Sc4Pd2Zn (space group R-3m); ML-DFT (r2SCAN); Poisson's ratio σ: 0.352
Nb2Sn3Pd12Rh18W5 (space group P4/mmm); ML-DFT (r2SCAN); Poisson's ratio σ: 0.319
Sr2Pd4ZnGe3 (space group P-4m2); ML-DFT (r2SCAN); Poisson's ratio σ: 0.373
NbCo2Rh (space group P4/mmm); ML-DFT (r2SCAN); Poisson's ratio σ: 0.289
Ti2ZnIrSb2 (space group R3m); ML-DFT (r2SCAN); Poisson's ratio σ: 0.338
W3CoB3 (space group Cmcm); ML-DFT (r2SCAN); Poisson's ratio σ: 0.245
Pd5Ir (space group C2/m); ML-DFT (r2SCAN); Poisson's ratio σ: 0.350
Nb2Fe3Co4Ge2 (space group P-1); ML-DFT (r2SCAN); Poisson's ratio σ: 0.312
Ba2Ag2Zn (space group C2/m); ML-DFT (r2SCAN); Poisson's ratio σ: 0.334
SrSi(BO3)2 (space group R-3); ML-DFT (r2SCAN); Poisson's ratio σ: 0.282
C8H18O12Pu (space group P-1); ML-r²SCAN+rVV10; Poisson's ratio σ: 0.309
Nb2Ag2Sn2TeO9 (space group P-1); ML-r²SCAN+rVV10; Poisson's ratio σ: 0.314
Ti2IrO6 (space group Pmma); ML-DFT (r2SCAN); Poisson's ratio σ: 0.319
SnCdSi2As4 (space group I-4); ML-DFT (r2SCAN); Poisson's ratio σ: 0.311
PF5 (space group P212121); ML-r²SCAN+rVV10; Poisson's ratio σ: 0.251
Au5Fe4In (space group P4/mmm); ML-DFT (r2SCAN); Poisson's ratio σ: 0.389
RbAsSeO6 (space group P312); ML-DFT (r2SCAN); Poisson's ratio σ: 0.282
Ba3O2Te (space group Pmmn); ML-r²SCAN+rVV10; Poisson's ratio σ: 0.306
NiAu7 (space group Fm-3m); ML-DFT (r2SCAN); Poisson's ratio σ: 0.433
CaPtSb (space group P63mc); ML-DFT (r2SCAN); Poisson's ratio σ: 0.315
Sr2ZnP (space group P21/m); ML-DFT (r2SCAN); Poisson's ratio σ: 0.236
Hf2Ni3Mg (space group Fmmm); ML-DFT (r2SCAN); Poisson's ratio σ: 0.363
Ni2PdS4 (space group Imma); ML-r²SCAN+rVV10; Poisson's ratio σ: 0.320
Mg6PtMn5 (space group Immm); ML-DFT (r2SCAN); Poisson's ratio σ: 0.251
ZrScCoAg (space group F-43m); ML-DFT (r2SCAN); Poisson's ratio σ: 0.325
Sc3Pd7B2 (space group P63/mmc); ML-DFT (r2SCAN); Poisson's ratio σ: 0.329
MoTcBr7 (space group P-1); ML-r²SCAN+rVV10; Poisson's ratio σ: 0.272
Ir2InSi2 (space group I4/mmm); ML-DFT (r2SCAN); Poisson's ratio σ: 0.381
Tl3TaTe4 (space group I-43m); ML-r²SCAN+rVV10; Poisson's ratio σ: 0.353
Ti2PtSi (space group Amm2); ML-DFT (r2SCAN); Poisson's ratio σ: 0.323
SrCu (space group R-3m); ML-r²SCAN+rVV10; Poisson's ratio σ: 0.303
Cu3CrGe2 (space group Pnma); ML-DFT (r2SCAN); Poisson's ratio σ: 0.300